formula, space group, case, method, result
AlGeSe3, "P-31m, No. 162", -, ML-r2SCAN, electronic dielectric permittivity ε_el (r2SCAN meta-GGA) 7.4
Be3SiB2, "I-42d, No. 122", evaluated at temperature T = 300 K, ML-r2SCAN, κ_L (isotopically pure) 37 W m⁻¹ K⁻¹